Note: every value here is a machine-learned estimate of the named method's result; none was calculated or measured. Some random noise has been added.

Note that the surrogate r2SCAN work of separation for a layer of Pd (111) on a substrate of corundum-type In2O3 (11-20) with a sheet density of 1.3e15 B atoms per cm² sandwiched between them (remark: not checked against measurements) is 1.6 J m-2.
For Mo (110) bonded to tetragonal zirconia-type ZrO2 (001) with 8.9e14 atoms/cm² of Cl in between (remark: not checked against measurements), the surrogate r2SCAN relaxed separation energy per unit area is 0.07 J m-2.
With surrogate r2SCAN, the interfacial work of separation (both surfaces relaxed, impurity retained by the one that binds it more strongly) for W-terminated W2B (001) coated with Pd (001), with N at 13.0 atoms per nm² at the boundary (remark: not checked against measurements) is 1.6 J m-2.
The relaxed separation work (lower of the values for leaving the impurity on the film or on the substrate) for TiSi-terminated Ti5Si3 (10-11) coated with W (110), with 3.3 atoms/nm² of B at the boundary (remark: not checked against measurements), according to surrogate r2SCAN, is 4.3 J m-2.
For reference, the surrogate r2SCAN work of adhesion (energy per area to part the interface into relaxed surfaces, leaving the impurity where the energy is lower) for the Co (0001)/tetragonal zirconia-type HfO2 (001) interface after the addition of an amount of F equivalent to 1/4 ML (remark: not checked against measurements) is about 1.60 J m-2.
Within surrogate r2SCAN+rVV10, the relaxed work of adhesion for Tl (0001) in contact with NbB (111) across an interface containing N at a coverage of 0.38 ML (remark: this method has passed no lab check, and failed one on pairs that react) comes to 1.4 J m-2.
Our surrogate r2SCAN+rVV10 estimate of the separation energy per unit area (after relaxation, impurity kept on the side that minimizes the energy) for the Ba (110)/VC (110) interface with 1.0e15 Cl atoms per square centimetre (remark: this method has passed no lab check, and failed one on pairs that react) is 1.6 J m-2.
The predicted relaxed separation work for a film of TiN (001) on Ti-terminated Ti3SiC2 (0001) with a sheet density of 4.1e14 C atoms per cm² at the interface (remark: this method has passed no lab check, and failed one on pairs that react), using surrogate r2SCAN+rVV10, is 2.3 J m-2.
The predicted relaxed separation energy per unit area for the Ag (111)/NiSi2 (111) stack with an amount of S equivalent to 0.57 ML between the layers (remark: this method has passed no lab check, and failed one on pairs that react), using surrogate r2SCAN+rVV10, is 1.1 J m-2.
